Machine-learning estimates, not calculations

We ran surrogate r²SCAN on Mn migration by the interstitial mechanism in SiC (space group F-43m) (3C, charge 0) and found that its migration barrier is 2.58 eV.